Values estimated by a neural network for possibly hypothetical materials (not simulated directly)

[ML-r2SCAN+rVV10] LuN (100)/RbTmO2 (0001), fit 4 (remark: this method failed a lab check): separation work = 0.27 J m-2
[ML-r2SCAN+rVV10] InAs (100)/TlInSe2 (100), fit 4 (remark: this method failed a lab check): separation work = 0.71 J m-2
[ML-r2SCAN+rVV10] Ta (100)/LaAsTe (101) (remark: this method failed a lab check): separation work = 2.16 J m-2
[ML-r2SCAN+rVV10] P-62m TaN(10-10) on P63/mmc MoSe2(0001), fit 2 (remark: this method failed a lab check): separation work = 1.34 J m-2
[ML-r2SCAN+rVV10] Pm-3m LaPb3(100) on I4/mmm CaO2(001) (remark: this method failed a lab check): separation work = 4.85 J m-2
[ML-r2SCAN+rVV10] CoAsS (100)/AgAlO2 (11-20) (remark: this method failed a lab check): separation work = 1.22 J m-2
[ML-r2SCAN+rVV10] TaB2 (10-12)/TiO2 (101) [I4_1/amd] (remark: this method failed a lab check): separation work = 1.99 J m-2
[ML-r2SCAN+rVV10] LaGaO3 (100)/Ag2O3 (010) (remark: this method failed a lab check): separation work = 2.16 J m-2
[ML-r2SCAN+rVV10] HfMo2 (100)/RbLaO2 (0001) (remark: this method failed a lab check): separation work = 0.36 J m-2
[ML-r2SCAN+rVV10] Pnma TcP3(100) on R-3m Ba3As2O8(0001) (remark: this method failed a lab check): separation work = 0.36 J m-2
[ML-r2SCAN+rVV10] Hf2S (0001)/Co2FeAl (111) (remark: this method failed a lab check): separation work = 4.64 J m-2
[ML-r2SCAN+rVV10] P4/mmm PdHg(101) on F-43m AlP(110) (remark: this method failed a lab check): separation work = 1.34 J m-2
[ML-r2SCAN+rVV10] Pm-3m LaSn3(110) on R-3m NaTmS2(10-14) (remark: this method failed a lab check): separation work = 0.67 J m-2
[ML-r2SCAN+rVV10] Pnnm NiSb2(010) on P6222 NbSi2(0001) (remark: this method failed a lab check): separation work = 1.86 J m-2
[ML-r2SCAN+rVV10] BaMg2As2 (0001)/SnS2 (0001) (remark: this method failed a lab check): separation work = 0.49 J m-2
[ML-r2SCAN+rVV10] C2/m MgV2O6(001) on Im-3m Ta(110) (remark: this method failed a lab check): separation work = 2.65 J m-2
[ML-r2SCAN+rVV10] LaCuO3 (10-14)/Zn2SnO4 (001) [spinel (100)] (remark: this method failed a lab check): separation work = 1.60 J m-2
[ML-r2SCAN+rVV10] trigonal La2O3 (0001)/TlScS2 (100) [I4/mcm], fit 2 (remark: this method failed a lab check): separation work = 0.75 J m-2
[ML-r2SCAN+rVV10] Pm-3m ZrIr3(100) on F-43m AlAs(110) (remark: this method failed a lab check): separation work = 3.53 J m-2
[ML-r2SCAN+rVV10] CrSi2 (10-10)/rhombohedral Al2O3 (01-12) (remark: this method failed a lab check): separation work = 1.75 J m-2
[ML-r2SCAN+rVV10] P21/c NdSe2(100) on Fd-3m Ge(100) (remark: this method failed a lab check): separation work = 1.00 J m-2
[ML-r2SCAN+rVV10] KZnF3 (110)/PbZrO3 (001) (remark: this method failed a lab check): separation work = 0.99 J m-2
[ML-r2SCAN+rVV10] Ba2ZnN2 (001)/W5Si3 (110) (remark: this method failed a lab check): separation work = 2.06 J m-2
[ML-r2SCAN+rVV10] AgAlTe2 (110)/InP (110) (remark: this method failed a lab check): separation work = 1.19 J m-2
[ML-r2SCAN+rVV10] HfB2 (10-11)/AuSn (0001) (remark: this method failed a lab check): separation work = 2.36 J m-2
[ML-r2SCAN+rVV10] Ca3GeO (001)/Ti2AlN (0001) (remark: this method failed a lab check): separation work = 1.62 J m-2
[ML-r2SCAN+rVV10] P21/c Co2Al9(101) on P-3m1 TiS2(0001) (remark: this method failed a lab check): separation work = 1.55 J m-2
[ML-r2SCAN+rVV10] Pb2O3 (10-1)/AgTaF6 (102) (remark: this method failed a lab check): separation work = 0.90 J m-2
[ML-r2SCAN+rVV10] ThRh3 (111)/Sr2PdO3 (101) (remark: this method failed a lab check): separation work = 1.70 J m-2
[ML-r2SCAN+rVV10] P-31c Ti6O(10-10) on P63/mcm Nb5N6(10-10), fit 3 (remark: this method failed a lab check): separation work = 4.77 J m-2
[ML-r2SCAN+rVV10] AlTi4N3 (0001)/SmSF (001) (remark: this method failed a lab check): separation work = 2.51 J m-2
[ML-r2SCAN+rVV10] Ni3S2 (10-11)/GdInO3 (10-10) (remark: this method failed a lab check): separation work = 1.13 J m-2